formula  space group  system  method  remark  result
Ni3GeO5  P21  -  ML-r2SCAN+U  -  shear modulus 84 GPa
orthorhombic Bi2Cu2S5Zn  Fmm2  neutral Cu monovacancy (V_Cu), Cu-rich  ML-r2SCAN+rVV10  -  E_f 0.29 eV
orthorhombic Cu2Ni2O5  Cmm2  -  ML-HSE06  -  predicted bandgap energy 0.80 eV
orthorhombic Au2Cu3Pd  Cmmm  -  ML-r2SCAN  -  heat of formation -0.10 eV atom⁻¹
cubic AsHf3  Pm-3n  (2 1 1) facet  ML-r2SCAN  -  γ_surf 1.53 J m-2
amorphous W59Si10Se16S15  -  -  ML-r2SCAN+rVV10  a learned potential made the glass  density (d) 12.49 g cm⁻³
non-crystalline Zn0.47Al0.32Se0.21  -  -  ML-r2SCAN with HSE06's shift  a learned potential made the glass; this method failed a lab check  predicted optical band gap (Tauc) 1.89 eV
BeSiAs2  P-42c  (211) surface  ML-r2SCAN  -  E_vac − E_VBM 5.36 eV
triclinic Dy7Ge7Hf7Ni7Si  P1  -  ML-HSE06  4f levels left out  predicted bandgap energy 0.00 eV
monoclinic B2In6Nb12O4Rh2Sn  P2/m  -  ML-r2SCAN  -  electron-phonon resistivity at 300 K 72 μΩ-cm
hexagonal BeMg2O3  P6_1  -  ML-HSE06  -  ion-clamped dielectric constant 2.74
tetragonal Ge2Si2Sr  I4/mmm  -  ML-r2SCAN  -  bare plasma frequency ω_pl 5.94 eV
tetragonal CuGaMg2S4  I-4  temperature: 300  ML-r2SCAN  -  mean κ_lat at 300 K with no phonon–isotope scattering (r2SCAN phonon BTE) 8.1 W/m-K
triclinic CaMo4Ni4O16  P-1  at 300 K  ML-r2SCAN+U  -  isotopically pure lattice thermal conductivity 2.55 W/m-K
AgBr  P63mc  (11-20) surface, from the bulk band edges  ML-HSE06  -  E_vac − E_VBM 6.90 eV
monolayer WSe2 on HfTe2  -  -  ML-r2SCAN+rVV10 with HSE06 band edges  this method failed a lab check  electron injection barrier 1.35 eV
monoclinic Hf3O8Sn  P2  Nb-for-Hf substitution (Nb_Hf)  ML-r2SCAN with HSE06 band edges  further charges may be stable  (0/1-) thermodynamic transition level above the valence band edge 4.67 eV
orthorhombic SnZn  Cmcm  (1 3 0) facet  ML-r2SCAN  -  work function Φ 4.20 eV
Pnma LaBO3(011) on top of P6_3/mmc BN(0001), coincidence cell 2  -  -  ML-r2SCAN+rVV10 with HSE06 band edges  -  ΔE_v (LaBO3 relative to BN) 0.81 eV
orthorhombic La3Ni3PtSc  Pmm2  -  ML-r2SCAN  -  bare plasma frequency ω_pl 3.51 eV
rhombohedral P3SiW  R-3m  -  ML-r2SCAN  -  predicted bandgap energy 0.57 eV
non-crystalline yttrium silicon oxynitride (Si/(Y+Si) = 0.08, N/(N+O) = 0.09)  -  -  ML-r2SCAN+rVV10  a learned potential made the glass  elastic modulus 109 GPa
monoclinic Br2Na3P6Ti  C2/m  -  ML-HSE06  -  predicted bandgap energy 1.34 eV
tetragonal Ag3Ca4  I4/mmm  -  ML-r2SCAN  -  heat of formation -0.21 eV atom⁻¹
tetragonal BaPPd2Sb  I4/mmm  -  ML-r2SCAN  -  heat of formation -0.86 eV atom⁻¹
orthorhombic AgAsO4Sr  Imma  (1 0 5) facet  ML-r2SCAN  -  γ_surf 0.61 J m-2
orthorhombic Mg2N3Sb  Cmc2_1  Mo-for-Sb substitution (Mo_Sb)  ML-HSE06  further charges may be stable  (1+/0) thermodynamic transition level above the valence band edge 2.41 eV
orthorhombic Ba6Pt2Rh2Sr3  Fmmm  -  ML-r2SCAN  -  bare plasma frequency ω_pl 1.89 eV
non-crystalline Nb0.51Li0.49O1.52  -  -  ML-r2SCAN  a learned potential made the glass  DC dielectric constant 18.5
monoclinic O9Rb2Zr4  C2/m  -  ML-r2SCANh  -  ion-clamped dielectric constant 3.39
tetragonal Mn4SbSn3Sr2  P-4m2  -  ML-r2SCAN  -  predicted bandgap energy 0.00 eV
Al0.7Sm0.3O1.5 on top of 4H-SiC  -  -  ML-r2SCAN with hybrid band edges  a learned potential made the glass; this method failed a lab check; 4f levels left out  conduction band offset (CBO, Al0.7Sm0.3O1.5 relative to 4H-SiC) 0.85 eV